Output of a DFT surrogate for materials that may not exist (not first-principles results).

ML-r2SCAN meta-GGA run on IrPdPtRh (R3m) finished: reflectance at 550 nm = 76.9 %